Surrogate-model predictions

{"formula": "I4/mcm Hf2Ge(211) on Fm-3m Au(100)", "xc": "surrogate r2SCAN+rVV10", "work of separation [J/m²]": 3.3}
{"formula": "PtSb(10-10) [P63/mmc]/Nb5Se4(110) [I4/m] interface", "xc": "surrogate r2SCAN+rVV10", "work of separation [J/m²]": 0.86}
{"formula": "Cr2AlC(10-10) [P63/mmc]/IrAs3(110) [Im-3] interface", "xc": "surrogate r2SCAN+rVV10", "remark": "this method failed a lab check: work of separation", "work of separation [J/m²]": 2.03}
{"formula": "Fd-3m YPt2(110) on Cmcm ScGe(001)", "xc": "surrogate r2SCAN+rVV10", "work of separation [J/m²]": 3.08}
{"formula": "Zr(10-11) [P63/mmc]/Ba2PbO4(001) [I4/mmm] interface", "xc": "surrogate r2SCAN+rVV10", "remark": "this method failed a lab check: work of separation", "work of separation [J/m²]": 3.98}
{"formula": "P63/mmc SrIn2P2(10-10) on P-4m2 InGaP2(100) [zincblende (110)]", "xc": "surrogate r2SCAN+rVV10", "work of separation [J/m²]": 0.83}
{"formula": "LaS(100) [Fm-3m]/MgSiAs2(110) [I-42d] interface", "xc": "surrogate r2SCAN+rVV10", "remark": "this method failed a lab check: work of separation", "work of separation [J/m²]": 1.31}
{"formula": "NiAs(10-11) [P63/mmc]/Au(110) [Fm-3m] interface", "xc": "surrogate r2SCAN+rVV10", "work of separation [J/m²]": 2.19}
{"formula": "MgB2(10-11) [P6/mmm]/TaRu(101) [P4/mmm] interface", "xc": "surrogate r2SCAN+rVV10", "work of separation [J/m²]": 4.56}
{"formula": "Xe(111) [Fm-3m]/MgTi2O5(110) [Cmcm] interface", "xc": "surrogate r2SCAN+rVV10", "work of separation [J/m²]": 0.18}
{"formula": "Cu3Au(111) on a Si2N2O(010) substrate", "xc": "surrogate r2SCAN+rVV10", "remark": "this method failed its lab check", "work of separation [J/m²]": 1.59}
{"formula": "NbIr3(100) [Pm-3m]/KPrS2(10-14) [R-3m] interface", "xc": "surrogate r2SCAN+rVV10", "remark": "this method failed a lab check: work of separation", "work of separation [J/m²]": 1.74}
{"formula": "R-3m Bi3Se4(0001) on R-3m CaCN2(01-12)", "xc": "surrogate r2SCAN+rVV10", "remark": "this method failed a lab check: work of separation", "work of separation [J/m²]": 0.29}
{"formula": "Re(0001) on NiGe(011) (MnP structure)", "xc": "surrogate r2SCAN+rVV10", "remark": "this method has passed no lab check, and failed one on pairs that react", "work of separation [J/m²]": 2.94}
{"formula": "ScAl3(100) [Pm-3m]/InSe(0001) [P63/mmc] interface", "xc": "surrogate r2SCAN+rVV10", "remark": "this method failed a lab check: work of separation", "work of separation [J/m²]": 0.67}
{"formula": "Pm-3m Ti3AlN(110) on Fm-3m ThSe(100)", "xc": "surrogate r2SCAN+rVV10", "work of separation [J/m²]": 2.24}
{"formula": "PtSb(10-10) [P63/mmc]/SiO2(100) [P41212] interface", "xc": "surrogate r2SCAN+rVV10", "remark": "this method failed a lab check: work of separation", "work of separation [J/m²]": 1.48}
{"formula": "CuInSe2(101) [I-42d]/SrGa2Te4(110) [Cccm] interface", "xc": "surrogate r2SCAN+rVV10", "work of separation [J/m²]": 0.5}
{"formula": "C2/m Nb6C5(021) on Fm-3m Al(110)", "xc": "surrogate r2SCAN+rVV10", "work of separation [J/m²]": 2.93}
{"formula": "Pb2ZrTiO6(110) [I4mm] [perovskite (100)]/Cu2ZnSnSe4(100) [I-4] interface", "xc": "surrogate r2SCAN+rVV10", "work of separation [J/m²]": 0.45}
{"formula": "HgPo(110) [Fm-3m]/Tl(10-11) [P63/mmc] interface", "xc": "surrogate r2SCAN+rVV10", "work of separation [J/m²]": 0.98}
{"formula": "P42/mnm GeO2(110) on P-3m1 MgI2(0001)", "xc": "surrogate r2SCAN+rVV10", "work of separation [J/m²]": 0.23}
{"formula": "Mo5Si3(100) [I4/mcm]/TiC(100) [Fm-3m] interface", "xc": "surrogate r2SCAN+rVV10", "work of separation [J/m²]": 3.05}
{"formula": "Be(0001) on a WSi-terminated W5Si3(110) substrate", "xc": "surrogate r2SCAN+rVV10", "remark": "this method has passed no lab check, and failed one on pairs that react", "work of separation [J/m²]": 4.18}
{"formula": "BN(100) [F-43m]/HfO2(100) [Pca21] interface", "xc": "surrogate r2SCAN+rVV10", "work of separation [J/m²]": 4.95}
{"formula": "CuAu(001) [P4/mmm]/Cr(110) [Im-3m] interface", "xc": "surrogate r2SCAN+rVV10", "work of separation [J/m²]": 3.84}
{"formula": "Zr2InN(10-10) [P63/mmc]/Th(100) [Fm-3m] interface", "xc": "surrogate r2SCAN+rVV10", "work of separation [J/m²]": 1.73}
{"formula": "Rh(111) on ZnF2(110) (rutile structure)", "xc": "surrogate r2SCAN+rVV10", "remark": "this method failed a lab check: a work of adhesion's change between two substrates", "work of separation [J/m²]": 0.77}
{"formula": "P63/mmc Re(0001) on Pm-3n Mo3Ga(110)", "xc": "surrogate r2SCAN+rVV10", "work of separation [J/m²]": 5.21}
{"formula": "MnIr(112) [P4/mmm]/YGe(010) [Cmcm] interface", "xc": "surrogate r2SCAN+rVV10", "work of separation [J/m²]": 3.39}
{"formula": "LaMg3(110) [Fm-3m]/V3B4(001) [Immm] interface", "xc": "surrogate r2SCAN+rVV10", "work of separation [J/m²]": 2.88}
{"formula": "NbIr(101) [P4/mmm]/Nb2O5(100) [C2/c] interface", "xc": "surrogate r2SCAN+rVV10", "remark": "this method failed a lab check: work of separation", "work of separation [J/m²]": 2.51}